Values estimated by a neural network for possibly hypothetical materials (not first-principles results):

* Mg5CrSe6 (C2/m), Cr-site vacancy (VCr), in the growth that favours it most: ML-r2SCAN with HSE06 band edges (remark: further charges may be stable) formation energy with Fermi level at valence band top (charge +2) 0.93 eV
* Zr2YIn6 (C222): ML-r2SCAN (remark: probably metallic, and in good metals electrons carry most of the heat) minimum lattice thermal conductivity 0.633 W/(m K)
* Ba3Nb6Si4O26 (P-62m): ML-r2SCAN shifted to the HSE06 gap onset of direct absorption at 1 per μm 4.36 eV
* Ag2TaSbO6 (R3), at 300 K: ML-r2SCAN lattice thermal conductivity (c) 1.41 W/(m K)
* TbCd (Pm-3m): ML-r2SCAN interband ε2 (1 eV) 15.4
* CaZnS2 (Pmn21), Zn-site vacancy (VZn), in the growth that favours it most: ML-r2SCAN with HSE06 band edges (remark: further charges may be stable) formation energy with Fermi level at valence band top (charge 0) 1.94 eV
* a-Hf27Ag9Te39S25 (at.%): ML-r2SCAN+rVV10 (remark: a learned potential made the glass) mean bond length 2.679 Å
* Na3Zn2SbO6 (C2/m): ML-HSE06 estimated least direct gap with spin-orbit coupling 4.14 eV